Surrogate-model predictions

Within ML-estimated r2SCAN+rVV10, Bi(0001) on GaN(11−20) (wurtzite structure) (remark: this method failed its lab check) is found to have a work of separation of 0.57 J/m².